A fitted model's guesses for materials that may not exist (not simulated directly)

[ML-r2SCAN+rVV10] Pt1 S2 Sr1 (Cmcm, orthorhombic), (010) face: E_vac − E_VBM = 3.50 eV